Machine-learning estimates for materials that may not exist

At the ML-r2SCAN+rVV10 with HSE06 band edges level, a film of Zr3GeO8(001) on CaMoO4(112) shows a conduction-band edge of the film above that of the substrate of 1.1 eV.
According to ML-r2SCAN+rVV10 with HSE06 band edges, P63/mmc CuScO2(10-10) on P63/mmc InGaO3(11-20) has a conduction-band edge of the film above that of the substrate of 2.3 eV.
According to ML-r2SCAN+rVV10 with HSE06 band edges, a film of Cs2ZrCl6(111) on SnTe(100) has a conduction-band edge of the film above that of the substrate of 0.8 eV.
According to ML-r2SCAN+rVV10 with HSE06 band edges, a film of SrIn2O4(001) on cubic GeTe(100) has a conduction-band edge of the film above that of the substrate of -0.3 eV.
According to ML-r2SCAN+rVV10 with HSE06 band edges, Cmcm BaZnOS(010) on C2/c Lu2SiO5(10-1) has a conduction-band edge of the film above that of the substrate of -1.4 eV.
According to ML-r2SCAN+rVV10 with HSE06 band edges, P-4m2 HgCdTe2(001) [zincblende (100)] on Fd-3m ZnGa2O4(110), fit 2 has a conduction-band edge of the film above that of the substrate of -0.9 eV.
According to ML-r2SCAN+rVV10 with HSE06 band edges, a film of Te(10-10) on CaI2(0001) has a conduction-band edge of the film above that of the substrate of -1.6 eV.
At the ML-r2SCAN+rVV10 with HSE06 band edges level, a film of 4H SiC(10-10) on CuInSe2(101) shows a conduction-band edge of the film above that of the substrate of 1.6 eV.